Output of a DFT surrogate for known or invented materials (not first-principles results)

ML-r2SCAN+rVV10 run on NaPbScCl6 (P-31c) finished: hole mass = 1.39 m_e
ML-r2SCAN+rVV10 run on SbTaF8 (P2_1/m) finished: hole mass = 5.4 m_e
ML-r2SCAN+rVV10 run on GeAlF5 (P1) finished: hole mass = 4.1 m_e
ML-r2SCAN+rVV10 run on Ag4P5H8N15O20 (Pna2_1) finished: hole mass = 12.6 m_e
ML-r2SCAN meta-GGA run on TlSbHfSe4 (P2/m) finished: hole mass = 0.42 m_e
ML-r2SCAN meta-GGA run on Na4Ga3Ti3O12I (P-43n) finished: hole mass = 38 m_e
ML-r2SCAN meta-GGA run on Cs3In2F9 (P-3m1) finished: hole mass = 14.0 m_e
ML-r2SCAN meta-GGA run on Ca2Ti5O12 (P-1) finished: hole mass = 6.2 m_e